Q: What does ML-r²SCAN+rVV10 give for trigonal HfY2MgSe6 in #163?
A: The bulk elastic modulus is 51.1 GPa.

Task: estimate the ML-r²SCAN result for monoclinic Ni3La7 in #12.
Answer: bulk elastic modulus 32.6 GPa

Task: estimate the ML-r²SCAN result for HfTaPSn in P4mm.
Answer: bulk elastic modulus 137 GPa

Q: What does ML-r²SCAN+rVV10 give for monoclinic Sr2P7Cl in #15?
A: The bulk elastic modulus is 35.2 GPa.

Task: estimate the ML-r²SCAN result for cubic Hf3SiC4 in #221.
Answer: bulk elastic modulus 244 GPa

Q: What does ML-r²SCAN+rVV10 give for tetragonal InRu2Sb5 in #129?
A: The bulk elastic modulus is 101 GPa.

Task: estimate the ML-r²SCAN result for orthorhombic RhMo3Nb4 in #47.
Answer: bulk elastic modulus 226 GPa

Task: estimate the ML-r²SCAN+rVV10 result for NaLi3Lu3Sc3Si2O15 in P21/c.
Answer: bulk elastic modulus 123 GPa

Task: estimate the ML-r²SCAN result for monoclinic Tc6W42Ge11 in #6.
Answer: bulk elastic modulus 285 GPa

Q: What does ML-r²SCAN+U give for CuZnVO4 in R3?
A: The bulk elastic modulus is 86 GPa.

Task: estimate the ML-r²SCAN result for Rh2BSi3 in R3m.
Answer: bulk elastic modulus 184 GPa

Q: What does ML-r²SCAN give for hexagonal Hg2CuScZrCs in #187?
A: The bulk elastic modulus is 34.4 GPa.

Task: estimate the ML-r²SCAN result for hexagonal PdRhAs in #189.
Answer: bulk elastic modulus 187 GPa

Task: estimate the ML-r²SCAN result for monoclinic CdHg2Cs2Se3S in #12.
Answer: bulk elastic modulus 17.6 GPa

Q: What does ML-r²SCAN+rVV10 give for tetragonal CdBe2Mg3Ge6As12 in #82?
A: The bulk elastic modulus is 67 GPa.

Q: What does ML-r²SCAN give for rhombohedral Nb3U4Li6Na2Se14 in #166?
A: The bulk elastic modulus is 54 GPa.

Q: What does ML-r²SCAN give for monoclinic AuNbTi4 in #12?
A: The bulk elastic modulus is 139 GPa.

Q: What does ML-r²SCAN give for Zn3InNi5AgGe in Pmmn?
A: The bulk elastic modulus is 149 GPa.

Q: What does ML-r²SCAN give for tetragonal RhPd4Bi2Ta5Th4 in #121?
A: The bulk elastic modulus is 132 GPa.

Task: estimate the ML-r²SCAN result for orthorhombic Sn2AgRh5 in #55.
Answer: bulk elastic modulus 197 GPa

Q: What does ML-r²SCAN+rVV10 give for trigonal Sr3Se2S in #164?
A: The bulk elastic modulus is 48.9 GPa.

Q: What does ML-r²SCAN give for orthorhombic Ga4CaSc2 in #71?
A: The bulk elastic modulus is 68 GPa.

Task: estimate the ML-r²SCAN result for NdPdZn in P-62m.
Answer: bulk elastic modulus 87 GPa

Task: estimate the ML-r²SCAN result for orthorhombic TiScN in #65.
Answer: bulk elastic modulus 142 GPa